Estimates, from a fitted model

Columns: ML-estimated atomic volume [Å³]; ML-estimated formation enthalpy [eV/atom]; ML-estimated bulk modulus [GPa]; ML-estimated Debye temperature [K]; ML-estimated thermal conductivity [W/(m K)]
CdLiF$_3$: 11.7 -2.69 69 360 2.6
C$_5$H$_5$ClAuOF [No. 2]: 12.1 -0.29 11 190 1.4
AsPd: 16.8 -0.40 120 240 19
SmO(NO3): 12.5 -1.79 80 360 2.7
CdSm$_2$C$_{16}$N$_{24}$: 14.9 0.11 28 300 3.7
ZrAs$_2$H$_6$O$_{10}$: 11.2 -1.63 35 370 2.0
Ba$_3$S$_2$V$_4$O$_{19}$: 14.3 -2.51 54 330 2.0
Hg$_3$HfCu$_2$: 17.8 -0.15 110 200 19
Be$_2$Tb$_2$GeO$_7$: 11.1 -3.22 170 550 4.2
OsMgBa$_2$S$_6$: 23 -1.41 56 250 1.0
Mo$_3$Tm$_2$H$_2$Se$_2$O$_{17}$: 12.8 -2.03 66 310 1.7
BaNa$_2$O$_2$: 17.1 -2.07 58 380 3.5
Co$_2$SO$_3$F$_2$: 12.2 -1.70 63 400 2.6
CaSr$_2$BaGe$_2$O$_8$: 14.9 -2.88 90 400 2.2
EuOsNiH4: 10.2 -0.39 80 320 3.5
C3H6LiPSe7: 17.7 -0.10 12 170 1.5
Na2NiMo2O8: 13.5 -1.98 54 370 2.3
O$_6$Pr$_2$SrTa: 14.6 -3.52 130 380 1.7
FeH$_{14}$C$_{16}$S$_2$: 10.9 0.06 11 260 3.4
Bi4Sb2Se9: 28 -0.27 37 170 0.62
PdRb$_2$N$_2$F$_2$O$_4$: 17.4 -1.15 19 190 1.2
AlK$_3$Ge$_2$O$_7$: 15.5 -2.36 58 390 2.0
RbCeF4: 17.1 -3.97 52 290 1.8
Li2Pt3Ge: 14.0 -0.62 160 250 40